To the reader: each result here is what a machine-learned model estimates the named functional would give, not a calculation or measurement. Some random noise has been added.

The surrogate r2SCAN+rVV10 interfacial work of separation for the Cr(110)/antifluorite-structured Na2O(111) junction incorporating S at an areal density of 13.5 nm^-2 (remark: this method failed a lab check: a work of adhesion's change between two substrates) is 0.5 J m⁻².
The value we adopt for the surrogate HSE association energy for neutral pair from neutral constituents (energy cost of separating the pair) of Cr on Al's site next to P on Al's site in α-Al2O3 (R-3c) is about 0.97 eV.
For a substitutional Sb atom at the interface between BaGe6 and Si(100) (remark: an idealized interface), the segregation energy (final minus initial energy as the dopant leaves the semiconductor interior for the best interface site) at the surrogate r²SCAN level of theory is -1.0 eV.
If surrogate r²SCAN is used for a layer of Au(001) on a substrate of X2 oxyorthosilicate-structured Y2SiO5(-111) with B at 0.64 monolayer coverage sandwiched between them (remark: not checked against measurements), the resulting relaxed work of separation (impurity left on the energetically preferred surface) is 1.2 J m⁻².
Evaluating the association energy (neutral defects, positive means attraction) for the V_S–C_i pair in tungstenite (WS2) (#194) with surrogate HSE gives 3.1 eV.
Evaluating the relaxed work of separation for the Ni(111)/delafossite-structured PtCoO2(01-12) junction incorporating N at a dose of 8.7e14 cm^-2 (remark: not checked against measurements) with surrogate r²SCAN gives 1.5 J m⁻².
According to surrogate r²SCAN, the segregation energy (energy change on moving the dopant from inside the semiconductor to its most stable interface site) for the TiB (relaxed from COD 9008946)/Si(110) interface with a single C interstitial (remark: an idealized interface) equals -3.2 eV.
With the surrogate r²SCAN functional, the segregation energy per atom (most stable interface position minus a position inside the semiconductor) for P substituting for Si at the buried interface of Nb3Ga2-covered Si(110) (remark: an idealized interface) works out to -1.2 eV.
Note that the surrogate HSE E_bind (neutral defects, energy cost of separating the pair) for Sᵢ–Fe_Zr in zircon-type ZrSiO₄ is 3.9 eV.
Here the work of separation (relaxed separated slabs minus the joined interface, per unit area, with the impurity on its preferred side) for a film of Ru(0001) on baryte-structured BaSO4(100) with 7.1 atoms/nm² of H at the interface (remark: this method failed a lab check: a work of adhesion's change between two substrates) is given by surrogate r2SCAN+rVV10 as about 0.63 J m⁻².
Here the E<sub>bind</sub> for neutral pair from neutral constituents (positive = bound) for a Mn interstitial defect next to a Mn interstitial defect (Mn<sub>i</sub>–Mn<sub>i</sub>) in zinc selenide is given by surrogate HSE as 2.3 eV.
For a gallium substitutional on silicon next to scandium at an interstitial site in 4H-SiC, we find the surrogate HSE association energy (energy released on pairing) for neutral pair from neutral constituents to be about 3.5 eV.
